In place of calculations or measurements, all entries below give a machine-learned model's estimate of what the named method would yield. Some random noise has been added.

For Pb(111)/berlinite-type AlPO4(10-12) with Cl at a dose of 5.2e14 cm^-2 between film and substrate (remark: not checked against measurements), the ML-r2SCAN separation energy per unit area (after relaxation, impurity kept on the side that minimizes the energy) is 0.3 J/m2.
As for Re(0001)/La2SiO5(-101) (X1 oxyorthosilicate structure) with 0.27 ML of Mg between film and substrate (remark: not checked against measurements), the work of separation after relaxation with ML-r2SCAN comes out at 1.0 J/m².
As for CuAu(101)/YOF(0001) (rhombohedral oxyfluoride structure) with H at 12.9 atoms per nm² between film and substrate (remark: not checked against measurements), the relaxed interfacial work of separation with ML-r2SCAN comes out at 0.1 J/m².
Within the ML-r2SCAN+rVV10 approximation, the impurity-modified work of separation for Ca(001)/WC-ended ζ-Fe2N-type W2C(110) with 2.5 atoms of Zr per square nanometre between film and substrate (remark: this method has passed no lab check, and failed one on pairs that react) takes the value 2.6 J/m2.
If ML-r2SCAN is used for Ir(111) in contact with rock salt-type TaN(001) across an interface containing Ti impurities at 6.2e14 cm⁻² (remark: not checked against measurements), the resulting interfacial work of separation is about 2.4 J/m2.
According to ML-r2SCAN, the relaxed work of adhesion for an overlayer of Ag(111) on Ru-ended RuSi(111) (caesium chloride structure) with H at an areal density of 5.1 nm^-2 at the buried interface (remark: not checked against measurements) equals 1.61 J/m2.
